* intermetallic RhCuGa2 [P4/mmm]: ML-r²SCAN plasma frequency 6.20 eV
* ordered MgRuSn0.5Ge0.5 [Fmm2]: ML-r²SCAN plasma frequency 2.00 eV
* intermetallic MnNi4Al [C2/m]: ML-r²SCAN plasma frequency 3.97 eV
* Sr2Sc2Pt2AuO8 [R-3m]: ML-r²SCAN plasma frequency 2.09 eV
* Mn2TiGe [Fm-3m]: ML-r²SCAN plasma frequency 4.21 eV
* PtSe [R-3m]: ML-r²SCAN, from the Fermi surface mean plasma frequency 6.01 eV
* Rb3Cu2I7 (rubidium copper iodide) [I4/mmm]: ML-r²SCAN+rVV10 plasma frequency 1.94 eV
* CaMgRu6 [P4/mmm]: ML-r²SCAN plasma frequency 4.40 eV
* MgRh4Se8 (magnesium rhodium selenide) [F-43m]: ML-r²SCAN plasma frequency 1.55 eV
* Mn3Te12Pd9Ru [P1]: ML-r²SCAN+rVV10 plasma frequency 2.13 eV
* Ca3ZrNi4Pd8Pt [Pmmm]: ML-r²SCAN plasma frequency 3.28 eV
* ScCuP8Pd3 [Pnma]: ML-r²SCAN plasma frequency 2.04 eV
* intermetallic V2Rh3In3 [Pmmm]: ML-r²SCAN plasma frequency 2.50 eV
* Ta12Cu14Si42B3 [Amm2]: ML-r²SCAN plasma frequency 2.36 eV
* Y4SnSeSb2 [P2/m]: ML-r²SCAN plasma frequency 2.20 eV
* intermetallic V2Ir6Au [C2/m]: ML-r²SCAN plasma frequency 3.61 eV
* intermetallic Mg14AgAl [P4/mmm]: ML-r²SCAN plasma frequency 6.56 eV
* HfTiCoRh [F-43m]: ML-r²SCAN plasma frequency 3.93 eV
* Sc6Co4Sn3Ge3 [P3m1]: ML-r²SCAN plasma frequency 1.61 eV
* Mo3Fe5B2 [P4/mbm]: ML-r²SCAN plasma frequency 2.35 eV
* Ti3AlN (titanium aluminum nitride) [P4/mbm]: ML-r²SCAN plasma frequency 2.39 eV
* intermetallic Cu2Pd6Au [Cm]: ML-r²SCAN plasma frequency 4.40 eV
* BaPdSrSn2 [I-4m2]: ML-r²SCAN plasma frequency 3.05 eV
* intermetallic AlCu2Pt2Au [Cmmm]: ML-r²SCAN plasma frequency 5.93 eV